Surrogate-model predictions

Formula, Symmetry, Case, Method, Result
monoclinic HfO2, -, As-F pair (As_{O}–F_{O}), ML-predicted HSE06, "pairing energy (n-type limit, EF = Ec, > 0 is attractive) 0.83 eV"
4H-SiC, P63mc, Te on Si's site next to interstitial F, ML-estimated HSE06, "pairing energy ((Te_{Si}–F_{i}) (q = +1) formed from Te_{Si} (q = +2) + F_{i} (q = -1), > 0 is attractive) 1.21 eV"